Surrogate-model predictions for materials that may not exist:

According to ML-r2SCAN with HSE06 band edges, P on Lu's site in LuGaP2 (P-4m2) (remark: further charges may be stable) has a transition level above valence band (+1/0) of 0.72 eV.
At the ML-r2SCAN with HSE06 band edges level, a cadmium antisite on the copper site in copper cadmium tin sulphide (I-42m) (remark: further charges may be stable) shows a transition level above valence band (+1/0) of 1.07 eV.
At the ML-hybrid DFT (HSE06) level, Ga on Cu's site in Tb3CuSiSe7 (P63) (remark: further charges may be stable; 4f levels left out) shows a transition level above valence band (+1/0) of 1.60 eV.
At the ML-r2SCAN with HSE06 band edges level, a europium dopant on a copper site in NaCuTiS3 (sodium copper titanium sulfide) (Pnma) (remark: further charges may be stable) shows a transition level above valence band (+1/0) of 0.73 eV.